| Compound | Space group | Functional | Refractive index perpendicular to the c axis at 589 nm |
|---|---|---|---|
| Fr$_{3}$KS$_{2}$O$_{8}$ | P$\bar{3}$m1, #164 | ML-r2SCAN shifted to the HSE06 gap | 1.62 |
| HgMgS2 | P-4m2 | ML-r2SCAN shifted to the HSE06 gap | 2.56 |